Calculated results with some random noise added

| Formula | Space group | System | Theory | Remark | Result |
|---|---|---|---|---|---|
| bixbyite Y2O3 | - | Si on Y's site next to a vacancy of O | approximate HSE06 | - | transition level below conduction band (+2/+1) 1.93 eV |
| wurtzite GaN | - | vacant Ga site beside C on the Ga site | approximate HSE06 | - | +2/+1 level, VBM-referenced 0.3 eV |
| monoclinic HfO2 | - | Ti at a site normally held by Hf as a nearest neighbour of S on the O sublattice | approximate HSE06 | - | energy of the +4/+2 transition above the valence band top 2.27 eV |
| bixbyite Sc2O3 | - | nearest-neighbour pair of a single Sc vacancy and the Mg-on-Sc substitution | approximate HSE06 | Mg_Sc–v_Sc(+2) can rearrange into a lower defect; the host may rearrange around Mg_Sc–v_Sc(+2); the host may rearrange around v_Sc(+2); a lower state of v_Sc(+2) may be missing | pair binding energy (Mg_Sc(0) + v_Sc(+2) → Mg_Sc–v_Sc(+2)) 0.88 eV |
| diamond | - | C monovacancy paired with Si at a site normally held by C at nearest-neighbour distance | approximate HSE06 | - | energy of the -1/-2 transition below the conduction band bottom 3.34 eV |
| zinc-blende GaAs | - | Be on the Ga sublattice in the first coordination shell of an empty As lattice site | approximate HSE06 | v_As can rearrange into a lower defect | reaction energy gain for Be_Ga(-1) + v_As(+3) → Be_Ga–v_As(+2) 0.74 eV |
| 2H-WSe2 | P63/mmc | H interstitial directly beside Cl occupying one Se site | approximate HSE06 | - | transition level above valence band (+2/+1) 0.51 eV |
| crystalline InGaZnO4, with Ga and Zn ordered in rows | - | interstitial Ge atom in the +4 charge state | approximate r2SCAN | In r2SCAN a form with the displaced host atom further from the guest, or the host further rearranged, lies up to 0.9 eV below the lowest compact form | kinetic barrier to long-range diffusion (along [0 1 0]) 1.16 eV |
| silicon | - | nearest-neighbor pair of a vacant Si site and N replacing a Si atom | approximate HSE06 | - | binding energy in the neutral charge state 2.51 eV |
| 3C-SiC | - | interstitially diffusing Ru carrying total charge +2 | approximate r2SCAN | - | energy barrier for diffusion (excluding formation) (in all three dimensions) 3.1 eV |
| 2H-WS2 | - | first-neighbour pair formed by the S vacancy and a vacancy on the W sublattice | approximate HSE06 | a lower state of v_S–v_W(-1) may be missing | energy of the 0/-1 transition below the conduction band bottom 1.54 eV |
| zinc-blende AlAs | F-43m | single Si atom replacing Al with a vacancy left by a missing Al atom as its nearest neighbour | approximate HSE06 | Si_Al–v_Al can rearrange into a lower defect; v_Al can rearrange into a lower defect | pair binding energy at total charge 0 0.31 eV |
| zinc-blende InP | F-43m | Si substituting for In next to a Sn_In substitution | approximate HSE06 | - | reaction energy gain for Si_In(+1) + Sn_In(+1) → Si_In–Sn_In(+2) -0.81 eV |
| CaF2 | Fm-3m | Li_Ca-V_Ca pair, q = -3, fluorite-type | approximate r2SCAN | The guest and the vacancy have formal charges of one sign, so they may repel, and be kept together only by the definition | migration barrier (in all three dimensions) 1.33 eV |
| wurtzite ZnO | - | Pd_int(+1), unpaired electrons: 1 | approximate r2SCAN | - | migration energy (within the (0 0 1) plane) 0.18 eV |
| hexagonal La2O3 | - | Ge on La's site next to interstitial H | approximate HSE06 | the host may rearrange around Ge_La–H_i(0) | E_B (neutral) 3.57 eV |
| β-Ga2O3 | - | F substituting for O and Li occupying one Ga site on neighbouring sites | approximate HSE06 | - | binding energy for F_O(+1) + Li_Ga(-2) → F_O–Li_Ga(-1) 1.74 eV |
| wurtzite AlN | - | complex of C on the N sublattice and substitutional C on the N site at nearest-neighbour separation | approximate HSE06 | - | binding energy (positive if they attract) (C_N(+1) + C_N(+1) → C_N–C_N(+2)) 1.93 eV |
| monoclinic ZrO2 | P21/c | F on O's site next to Ti on Zr's site | approximate HSE06 | - | binding energy in the neutral charge state 1.79 eV |
| Si3N4 | - | -1 state of the Br interstitial, β-phase | approximate r2SCAN | - | migration barrier (along [0 0 1]) 0.82 eV |
| HfZrO4 | Pc | N occupying one O site as a nearest neighbour of W substituting for Hf, an ordered alloy | approximate HSE06 | some electrons of N_O–W_Hf(-4) may be the host's own; some electrons of N_O–W_Hf(-5) may be the host's own; N_O–W_Hf(-5) may not be converged; a level of N_O–W_Hf may be missing | transition level above valence band (-4/-5) 5.43 eV |
| orthorhombic Si2N2O | - | nearest-neighbor pair of P on the Si site and a P_Si substitution | approximate HSE06 | - | binding energy (positive if they attract) (P_Si(+1) + P_Si(+1) → P_Si–P_Si(+2)) -0.85 eV |
| ZrSiO4 | I41/amd | fluorine in place of one oxygen atom | approximate HSE06 | the host may rearrange around F_O(-1) | ε(+1/-1) referenced to the valence band edge 5.17 eV |
| zinc-blende ZnSe | F-43m | Cl on Se's site next to interstitial H | approximate HSE06 | Cl_Se–H_i(+2) is lower with its parts further apart | binding energy of the pair in charge state +2 -0.67 eV |
| alpha-Al2O3 | R-3c | H interstitial paired with the H interstitial at nearest-neighbour distance | approximate HSE06 | - | transition level above valence band (0/-2) 7.26 eV |
| hafnon, HfSiO4 | - | vacancy on the Si site beside Ti in place of one Hf atom | approximate HSE06 | Ti_Hf–v_Si can rearrange into a lower defect | location of ε(-1/-3) above the valence band edge 2.83 eV |
| Ag | - | Cr substituting Ag and migrating via a Ag vacancy, fcc | approximate r2SCAN | - | energy barrier for diffusion (excluding formation) (in all three dimensions) 0.85 eV |
| germanium | - | substitutional N on the Ge sublattice next to interstitial H | approximate HSE06 | N_Ge–H_i(-1) may not be converged; at or just beyond a band edge in HSE06 | position of the -1/-2 level above the VBM 0.88 eV |
| SnO2 | - | Fe atom at an interstitial site carrying total charge +3, rutile, unpaired electrons: 5 | approximate HSE06 | - | kinetic barrier to long-range diffusion (along [0 0 1]) 0.15 eV |
| tetragonal SrTiO3 | I4/mcm | substitutional Nb on the Ti site and F at a site normally held by O on neighbouring sites | approximate HSE06 | sensitive to the host's soft mode; the perfect host can distort, which the reference lacks | binding energy of the +2 complex -0.02 eV |
| litharge-type SnO | - | Na replacing a Sn atom beside K substituting for Sn | approximate HSE06 | - | binding energy for E_F pinned at mid-gap 0.24 eV |
| GeO2 | - | mobile interstitial S [+2], α-quartz | approximate HSE06 | - | activation energy for migration (in all three dimensions) 0.95 eV |